Approximate values from a learned model (not simulated directly).

crystal; space group; system; method; remark; result
Ni3Mg2O8; R-3m, #166; (01-12) surface, from the bulk band edges; ML-HSE; -; ionisation energy 7.95 eV
La2O2S(0001) with a CrB(111) overlayer; -; -; ML-r2SCAN+rVV10; this method failed a lab check; separation work 1.37 J m-2
Sn4Pt3AuLa2; P-4m2, #115; -; ML-r²SCAN; -; B_0 112 GPa
HfSiO4(101) on a Si(100) substrate, coincidence cell 3; -; -; ML-r2SCAN+rVV10 with HSE06 band edges; -; valence band discontinuity ΔE_v (positive if higher in HfSiO4) -3.80 eV
Mn2Y2O5; Pbam, #55; at 300 K; ML-r2SCAN+U; -; lattice thermal conductivity κ_l in the absence of isotopic disorder 3.10 W/m·K
ErNaS2; R-3m, #166; substitutional N impurity at the S site; ML-r2SCAN with HSE06 band edges; "further charges may be stable; 4f levels left out"; (+/0) CTL above the VBM 0.56 eV
bilayer NaTaCl6; -; -; ML-r2SCAN+rVV10; this method failed a lab check; interfacial work of separation 0.217 J m-2
FeTi3Te6; R-3; (11-20) surface; ML-r²SCAN; -; E_ad of S using r²SCAN -1.30 eV
PdAu2Hf4; R-3m, #166; -; ML-r2SCAN, quasi-harmonic to first order; -; r2SCAN-calculated average linear thermal expansivity at room temperature 9.2 ppm/°C
AlAs(110) on a FeAs2(010) substrate; -; -; ML-r2SCAN+rVV10 with HSE06 band edges; -; valence band discontinuity ΔE_v (positive if higher in AlAs) -0.17 eV
AlCd3NaS5; P2_12_12_1, #19; -; ML-HSE; -; predicted electronic band gap 2.87 eV
CoSrAs2O7; P2_1/c, #14; -; ML-r2SCAN+U and HSE06; -; ε_inf 3.03
Ag3In3Mg6Te4Se8; Cmm2, #35; temperature: 300; ML-r²SCAN; -; isotope-pure κ_ph at room temperature, averaged over directions (BTE, r2SCAN) 1.33 W/m·K
BiPbTe2; R-3m, #166; (10-17) surface; an ML model of the study of adsorption in HSE06+D4 (starting from r2SCAN+rVV10's structures); -; HSE06-D4 E_ad of S -0.04 eV
CdK2GeTe4; I-42m, #121; neutral Te vacancy, Te-rich; ML-r²SCAN; -; defect formation enthalpy ΔH_f 1.42 eV
TlGaF6; R-3; -; ML-r²SCAN; without LO-TO splitting; highest phonon wavenumber at q = 0 (without LO–TO splitting) 583 1/cm
Al4BeP4Se; P2/c, #13; -; ML-HSE; -; predicted electronic band gap 2.36 eV
Bi2AgZr8P; C2, #5; Ag_Bi–Bi_Ag double antisite, charge: 0; ML-r²SCAN; -; formation energy of a pair of neighbouring anti-site defects 0.81 eV
YRb2CsF6; C2/m, #12; -; ML-r²SCAN; -; conduction-band effective mass 0.55 m_e
MoSi2(110) on a PdS(110) substrate; -; -; ML-r2SCAN+rVV10 with HSE06 band edges; this method failed a lab check; n-SBH -0.11 eV
Cu5Si2Ag5B2Rh10; I-4, #82; -; ML-r²SCAN; -; free-carrier plasma frequency 3.15 eV
Al0.45Sr0.42Si0.13Ox glass; -; -; an ML model of a learned potential; -; ρ_mass 3.54 g/cm^3
δ-NbN(100) on a CdTe(110) substrate; -; -; ML-r2SCAN+rVV10 with HSE06 band edges; this method failed a lab check; n-SBH 0.23 eV
Al3UC3; P6_3/mmc, #194; (30-31) surface; ML-r²SCAN; -; electron work function 3.49 eV
In0.4Zn0.38La0.22Ox glass; -; -; ML-r2SCAN+rVV10; a learned potential made the glass; Young modulus 91 GPa
BaTaInAgF10; P-1; -; ML-r2SCAN and HSE06; -; static k value 9.6
InCuZr; Cmcm, #63; (111) surface; ML-RPBE; -; E_ads(H) from RPBE -0.61 eV
BaB2Se6; Cmce, #64; substitutional Br impurity at the Se site; ML-HSE; further charges may be stable; (0/-) CTL above the VBM 1.13 eV
SiAs4Se8; F-43m, #216; at 300 K; ML-r2SCAN+rVV10; -; lattice thermal conductivity κ_l in the absence of isotopic disorder 0.96 W/m·K
Al0.25Ga0.75As0.0625Sb0.9375/InxAl1−xAs (x = 0.8125) heterostructure grown on InAs(001); -; -; ML-HSE06+SOC; this method failed a lab check; valence band discontinuity ΔE_v (positive if higher in Al0.25Ga0.75As0.0625Sb0.9375) 0.53 eV
MgCuSbO4; Imma, #74; -; ML-r²SCAN; -; free-carrier plasma frequency 0.47 eV
TaAg3Se2S2; Cmm2, #35; Se vacancy; ML-r2SCAN+rVV10 with HSE06 band edges; further charges may be stable; (0/-) CTL above the VBM 2.37 eV